{"formula": "PrTeCl", "sg": "#129", "case": "(1 0 2)-oriented surface, from the bulk band edges", "xc": "ML-HSE06", "remark": "4f levels left out", "E_vac − E_VBM [eV]": 5.20}
{"formula": "RuV2O5", "sg": "Cc", "case": "(010) surface, from the bulk band edges", "xc": "ML-r2SCAN+U", "E_vac − E_VBM [eV]": 5.18}
{"formula": "Tutton salt Cs₂Mn(SO₄)₂·6H₂O", "case": "(0 1 0)-oriented surface, from the bulk band edges", "xc": "ML-HSE06", "E_vac − E_VBM [eV]": 6.35}
{"formula": "ZrSi₂O₆", "sg": "#15", "case": "(1 1 0)-oriented surface, from the bulk band edges", "xc": "ML-HSE06", "E_vac − E_VBM [eV]": 8.20}
{"formula": "β-SrUO₄", "case": "(1 0 2)-oriented surface, from the bulk band edges", "xc": "ML-r²SCAN", "E_vac − E_VBM [eV]": 6.34}
{"formula": "LaScV₂O₈", "sg": "#141", "case": "(0 0 1)-oriented surface, from the bulk band edges", "xc": "ML-r²SCAN", "E_vac − E_VBM [eV]": 7.75}
{"formula": "ZrScZn₂F₁₁", "sg": "#23", "case": "(0 1 0)-oriented surface, from the bulk band edges", "xc": "ML-HSE06", "E_vac − E_VBM [eV]": 11.05}
{"formula": "RbLaF₄", "sg": "#62", "case": "(1 0 1)-oriented surface, from the bulk band edges", "xc": "ML-HSE06", "E_vac − E_VBM [eV]": 8.82}
{"formula": "RuSO₄", "sg": "#62", "case": "(1 0 2)-oriented surface, from the bulk band edges", "xc": "ML-r2SCAN+U", "E_vac − E_VBM [eV]": 6.38}
{"formula": "Ca₃V₂Se₈", "sg": "#4", "case": "(0 2 1)-oriented surface, from the bulk band edges", "xc": "ML-HSE06", "E_vac − E_VBM [eV]": 5.98}
{"formula": "YAt₃", "sg": "#148", "case": "(0001)-oriented surface, from the bulk band edges", "xc": "ML-HSE06", "E_vac − E_VBM [eV]": 6.46}
{"formula": "NaAsF₆", "sg": "#148", "case": "(101̄1)-oriented surface, from the bulk band edges", "xc": "ML-r²SCAN", "E_vac − E_VBM [eV]": 10.32}